ML estimates for known or invented materials (not calculations)

We ran ML-r2SCAN+rVV10 with HSE06 band edges on the HfTe₃(001)/Ca₂Nb₂O₇(110) contact (remark: this method failed a lab check) and found that its Schottky barrier height for electrons is 1.93 eV.